Estimates from a network trained on simulations.

With an ML model of the study of adsorption in HSE06+D4 (starting from r²SCAN's structures), we obtain for the (31-1) surface of Sr2Th3O8 [C2/m] a H* adsorption energy ΔE<sub>ads</sub> (hybrid DFT, HSE06+D4) of 0.9 eV. With ML-DFT (r2SCAN), we obtain for GeTh<sub>2</sub> [I4/mcm] a plasma frequency of 3.9 eV. Calculations on the ZrIr<sub>3</sub>–Si(001) interface with ML-DFT (r2SCAN) yield an energy per unit interface area of -0.2 J/m². Calculations on Co<sub>5</sub>MgNiO<sub>12</sub> [P1] with ML-r²SCAN+U yield a hole effective mass m<sub>h</sub>* of 6 m_0. With ML-r²SCAN+rVV10, we obtain for VH<sub>2</sub>(111) (Fm-3m)/ThP(100) (Fm-3m), coincidence cell 2 (remark: this method failed a lab check) an interfacial work of separation of 1.4 J/m². Calculations on Al<sub>2</sub>As<sub>7</sub>In<sub>2</sub>Rb<sub>9</sub> [Imm2] (temperature: 300) with ML-DFT (r2SCAN) yield a mean κ<sub>lat</sub> at 300 K with no phonon–isotope scattering (r2SCAN phonon BTE) of 0.5 W/m·K. Calculations on Au(001) on BaO-ended BaTiO3(001) (cubic perovskite structure) with ML-r²SCAN+rVV10 with HSE06 band edges yield an electron Schottky barrier of 2.5 eV. Calculations on Ca<sub>2</sub>Ga<sub>6</sub>MgNi [P-3m1] with ML-DFT (r2SCAN) yield a ΔH<sub>f</sub> of -0.4 eV/atom. Calculations on Rb3Nb2Tl3Se8 [I-43m] with ML-r²SCAN+rVV10 (remark: without LO-TO splitting) yield an ω<sub>max</sub>(Γ) of 321 cm^-1. Calculations on Co<sub>3</sub>Cr<sub>7</sub>Ru<sub>36</sub>V<sub>28</sub>Zr<sub>2</sub> [P4/mmm] with ML-DFT (r2SCAN) yield a ΔH<sub>f</sub> of -0.3 eV/atom. With ML-r²SCAN+rVV10, we obtain for MgAl<sub>2</sub>Se<sub>4</sub>(0001) (R-3m)/CdSe(110) (F-43m) (remark: this method failed a lab check) an interfacial work of separation of 0.2 J/m². With ML-DFT (r2SCAN), we obtain for crystalline Pd3Ir on amorphous HfO2 with 7 O/nm² between them (remark: a learned potential made the glass) a work of adhesion W<sub>ad</sub> for rigid separation of 1.9 J/m².